Estimates from a network trained on simulations for materials that may not exist:

Calculations on amorphous Ge₅₇Si₁₃Te₂₅S₅ with ML-r2SCAN+D3 (remark: a learned potential made the glass) yield an energy of formation per atom of 0.02 eV/atom.
Calculations on amorphous Sb₂₄Ga₉Se₆₇ with ML-r2SCAN+D3 (remark: a learned potential made the glass) yield an energy of formation per atom of -0.21 eV/atom.